Predictions of a model fitted to DFT for materials that may not exist.

* LiPtClO6 (P-31c): ML-DFT-r2SCAN hole eff. mass 4.2 m_0
* Fe₇₅Al₁₀Zr₉Hf₆ metallic glass (at.%): ML-DFT-r2SCAN (remark: a learned potential made the glass) formation energy E_f 0.01 eV per atom